Estimates, from a fitted model

# ML-estimated hardness [GPa]; ML-estimated incompressibility [GPa]
Zr0.9Ni0.1C, 27.3 222
Hf5Sn3Si [P63/mcm], 5.9 125
Cs0.85Rb0.15Br, 0.187 15.6
AlBiW, 3.35 99
GdCo3B, 8.4 157
HfTiIrSb, 6.3 162
KSrTbS3, 1.95 46.2
Ti0.13Nb0.87C, 30.4 293
GdCdCu5Te3Se2, 2.07 58
Ti5.024Si2.394Bi0.126Al0.456 [P63/mcm], 12.0 133
Cu4BiTe4, 1.74 40.1
Nb8.15Ni4.85, 9.1 212
Ag0.84V0.16C, 5.01 83
CrIr, 5.6 267
CsCa2MgGe2, 2.46 28.9
C2Sc3, 9.7 113
Sb2BiSe3AgS2, 0.87 36.1
LuHf2I3Cl8, 1.14 14.1
CrFeCoSiNi, 5.5 181
Tm2Ti2FeTeS7, 2.78 61
Fe2CuSe3 [Pnma], 1.65 38.4
Ir5Si3, 13.2 278
Li23Ca6, 0.161 13.0
ScMg3, 1.15 46.7